Calculated results with some random noise added

| crystal | space group | system | theory | remark | result |
|---|---|---|---|---|---|
| 4H-SiC | - | Ge_Si-O_i associate | approximate HSE06 hybrid DFT | at or just beyond a band edge in HSE06 | E(2+/+) - E_VBM 0.22 eV |
| HfZrO4 | Pc | F on O's site next to W on Hf's site, an ordered alloy | approximate HSE06 hybrid DFT | - | E_CBM - E(0/-) 0.89 eV |
| monoclinic HfO2 | P2_1/c | N_O-N_O associate | approximate HSE06 hybrid DFT | - | binding energy Eb (energy cost of separating the pair) for N_O^2+ + N_O^2+ ⇌ (N_O-N_O)^4+ 3.38 eV |
| HfSiO4 | I41/amd | Al on Si's site next to F on O's site | approximate HSE06 hybrid DFT | - | binding energy Eb (energy cost of separating the pair) for neutral pair from neutral constituents 6.81 eV |
| TiO2 | I4_1/amd | diffusion of titanium-site germanium via titanium vacancies, anatase, net charge -4 | approximate HSE06 hybrid DFT | The r2SCAN search in 96 sites also met a path whose top is at only about 2.0 eV | migration barrier within the (1 0 -1) plane 2.78 eV |
| 2H-AlN | - | Zr_Al-V_Al associate | approximate HSE06 hybrid DFT | v_Al can rearrange into a lower defect | binding energy Eb (energy cost of separating the pair) for Zr_Al^+ + V_Al^2- ⇌ (Zr_Al-V_Al)^- 1.6 eV |
| ZB InP | - | Be_In-P_In associate | approximate HSE06 hybrid DFT | - | binding energy Eb (energy cost of separating the pair) for Be_In^- + P_In^0 ⇌ (Be_In-P_In)^- -0.07 eV |
| C | Fd-3m | interstitial hydrogen diffusion, diamond-cubic, singly positive | approximate r2SCAN meta-GGA | - | migration barrier for 3D diffusion 0.04 eV |
| zinc-blende SiGe | - | Sb_Si-V_Ge associate, an ordered alloy | approximate HSE06 hybrid DFT | Sb_Si–v_Ge(-2) can rearrange into a lower defect; Sb_Si–v_Ge can rearrange into a lower defect; v_Ge(-3) can rearrange into a lower defect | binding energy Eb (energy cost of separating the pair) for Sb_Si^+ + V_Ge^3- ⇌ (Sb_Si-V_Ge)^2- 1.57 eV |
| wurtzite ZnO | P6_3mc | Al_Zn-Si_Zn associate | approximate HSE06 hybrid DFT | - | binding energy Eb (energy cost of separating the pair) for Fermi level at the valence band maximum -1.65 eV |
| c-Si | - | S_Si-Zn_Si associate | approximate HSE06 hybrid DFT | - | binding energy Eb (energy cost of separating the pair) for Fermi level in the middle of the gap 2.15 eV |
| InGaZnO4 | P2/m | Li on Zn's site next to Sn on In's site, an ordered alloy | approximate HSE06 hybrid DFT | - | binding energy Eb (energy cost of separating the pair) for neutral pair from neutral constituents 2.89 eV |